Surrogate-model predictions

Q: What does ML-estimated r²SCAN+rVV10 give for P6̄m2 WN (101̄2) covered by P6₃/mmc Lu (0001)?
A: The W_sep is 3.95 J/m^2.

Task: estimate the ML-estimated r²SCAN+rVV10 result for Pnma Sb₂S₃ (100) covered by Pnma YScO₃ (100).
Answer: W_sep 0.57 J/m^2

Q: What does ML-estimated r²SCAN+rVV10 give for Pt(111) on TiAl-ended Ti3AlC(001) (antiperovskite structure) (remark: this method has passed no lab check, and failed one on pairs that react)?
A: The W_sep is 5.14 J/m^2.

Q: What does ML-estimated r²SCAN+rVV10 give for Rh (111)/Ru-terminated RuSi (111) (remark: this method has passed no lab check, and failed one on pairs that react)?
A: The W_sep is 4.02 J/m^2.

Q: What does ML-estimated r²SCAN+rVV10 give for P6₃/mmc Co (101̄0) covered by Pm3̄n Mo₃Si (100)?
A: The W_sep is 4.04 J/m^2.

Q: What does ML-estimated r²SCAN+rVV10 give for Cmcm ScSi(001) on P42/mmc PtS(110) (remark: this method failed a lab check: work of separation)?
A: The W_sep is 3.24 J/m^2.

Task: estimate the ML-estimated r²SCAN+rVV10 result for Fm-3m La(100) on P4/mmm TiAl(110).
Answer: W_sep 2.26 J/m^2

Task: estimate the ML-estimated r²SCAN+rVV10 result for C2/c BiVO₄ (010) covered by P4₂/mnm SnO₂ (110).
Answer: W_sep 1.26 J/m^2

Task: estimate the ML-estimated r²SCAN+rVV10 result for R-3m NaInSe2(10-14) on Fm-3m CaS(100).
Answer: W_sep 0.91 J/m^2

Task: estimate the ML-estimated r²SCAN+rVV10 result for Fm-3m Cu(111) on Pnma PdGe(101).
Answer: W_sep 2.76 J/m^2

Q: What does ML-estimated r²SCAN+rVV10 give for P6₃/mmc VP (101̄0) covered by P6̄m2 WC (101̄0)?
A: The W_sep is 2.91 J/m^2.

Task: estimate the ML-estimated r²SCAN+rVV10 result for Fd-3m TiW(100) [bcc (100)] on Cmcm ZrSi2(010).
Answer: W_sep 4.43 J/m^2

Task: estimate the ML-estimated r²SCAN+rVV10 result for Fm3̄m Li₂Se (110) covered by Fm3̄m Au (100) (remark: this method failed a lab check: work of separation).
Answer: W_sep 1 J/m^2

Q: What does ML-estimated r²SCAN+rVV10 give for Fm3̄m ThN (100) covered by I4/mmm Gd₂BiO₂ (101)?
A: The W_sep is 1.65 J/m^2.

Q: What does ML-estimated r²SCAN+rVV10 give for Ibam SiS₂ (100) covered by I4₁/amd ScPO₄ (110)?
A: The W_sep is 0.15 J/m^2.

Q: What does ML-estimated r²SCAN+rVV10 give for P6₃/mmc VP (101̄0) covered by Fm3̄m Ir (100)?
A: The W_sep is 4.76 J/m^2.

Q: What does ML-estimated r²SCAN+rVV10 give for Pbca HfO₂ (010) covered by P6₃/m Nb₃Te₄ (101̄0) (remark: this method failed a lab check: work of separation)?
A: The W_sep is 1.28 J/m^2.

Q: What does ML-estimated r²SCAN+rVV10 give for R3̄c AlF₃ (112̄0) covered by Pnma Sr₃SiO (100)?
A: The W_sep is 0.8 J/m^2.

Q: What does ML-estimated r²SCAN+rVV10 give for Cmc2₁ Ca₃Ti₂O₇ (100) covered by Pm3̄n Nb₃Au (100) (remark: this method failed a lab check: work of separation)?
A: The W_sep is 1.99 J/m^2.

Q: What does ML-estimated r²SCAN+rVV10 give for Pm3̄m BaZrO₃ (100) covered by Fd3̄m C (111)?
A: The W_sep is 1.27 J/m^2.

Q: What does ML-estimated r²SCAN+rVV10 give for Pm3̄m SrZrO₃ (100) covered by Pmna PdP₂O₆ (010)?
A: The W_sep is 0.96 J/m^2.

Task: estimate the ML-estimated r²SCAN+rVV10 result for P2₁/m TaSe₃ (001) covered by Im3̄m Fe (111).
Answer: W_sep 2.19 J/m^2

Task: estimate the ML-estimated r²SCAN+rVV10 result for P6̄m2 MoP (101̄0) covered by C2/m TaTe₂ (201̄).
Answer: W_sep 0.59 J/m^2

Q: What does ML-estimated r²SCAN+rVV10 give for C2/c Ba₂ZnO₃ (001) covered by Pm3̄m ScAl₃ (100) (remark: this method failed a lab check: work of separation)?
A: The W_sep is 1.3 J/m^2.